Estimates, from a fitted model

Columns: ML-estimated mean atomic volume [Å³ per atom]; ML-estimated enthalpy of formation ΔH_f [eV per atom]; ML-estimated Debye temperature θ_D [K]
LiBaAs₃O₉: 13.59 -1.95 370
ZnVHO3: 9.97 -1.96 485
Ba₂SrMoO₆: 15.65 -2.85 323
Sm₃CrO₆: 13.48 -3.47 432
SnCu₆As₄Cl₆: 21.2 -0.53 226
Ba9Br6La2Lu6O18: 20.3 -3.33 269
Na₁.₉₅Mn₀.₀₅CrCoF₇: 12.62 -2.83 400
HoBr: 28.3 -1.53 182
orthorhombic KLi₂AuO₂ (space group Pnnm): 15.23 -1.44 263
NbSbTe: 23.2 -0.43 294
DyC₃HO₆: 11.32 -1.83 346
Ta₆Cr₄Co₃O₂₄: 11.03 -2.64 492
Ba₂P₃Se₉: 28.7 -0.87 165
K₃Rb₂ScO₄: 20.5 -2.02 278
PbCePdO₂(BO₃): 13.49 -2.29 323
ReSnIr: 17.73 0.02 261
S₂N: 20.9 0.40 198
LaNiSe₂O₈: 13.12 -1.66 369
CeBr₄O₁₂: 15.55 -0.52 236
Cu₀.₀₆Au₀.₉₄Br: 27.3 -0.13 84.1
Fe30H16S5N4: 9.42 -0.18 450
Sr₃MnCoO₆: 13.07 -2.55 422
Mn₃La₅Br: 28.7 -0.37 166
Cs3Eu2YH3Br7: 31.6 -1.78 147